Neural-network predictions for possibly hypothetical materials (not simulated directly)

## BeSiSbP in Cc
ML-HSE06 results
estimated band gap Eg: 1.2 eV

## LGS (La3Ga5SiO14) in P321
ML-HSE06 results
estimated band gap Eg: 5.6 eV

## V4NTe5 in C2/m
ML-HSE06 results
estimated band gap Eg: 0.0 eV

## Ni10Be4SnTe16 in Pma2
ML-HSE06 results
estimated band gap Eg: 0.0 eV

## CaGa2SiO6 in P21/c
ML-HSE06 results
estimated band gap Eg: 5.3 eV

## Cs2TlInI6 in Fm-3m
ML-HSE06 results
estimated band gap Eg: 1.4 eV

## CsNaSc2Br8 in I-4
ML-HSE06 results
estimated band gap Eg: 4.7 eV

## Bi2TeS2 in R3m
ML-HSE06 results
estimated band gap Eg: 1.2 eV

## Sc4Co2SiSn2O12 in P-1
ML-HSE06 results
estimated band gap Eg: 3.1 eV

## ScZr3BN3 in Cm
ML-HSE06 results
estimated band gap Eg: 0.0 eV

## Ba3Au2Rh2P4 in P21
ML-HSE06 results
estimated band gap Eg: 0.0 eV

## Li2Rh2SO3 in I4/mmm
ML-HSE06 results
estimated band gap Eg: 1.2 eV

## CsBaBi in F-43m
ML-G0W0 with spin-orbit coupling results
estimated band gap Eg: 1.4 eV

## Ca3MnV4O13 in C2/m
ML-HSE06 results
estimated band gap Eg: 2.2 eV

## Mn2Se in C2/m
ML-HSE06 results
estimated band gap Eg: 0.5 eV

## PbSm2ZrO7 in Imma
ML-HSE06 results
remark: 4f levels left out
estimated band gap Eg: 3.3 eV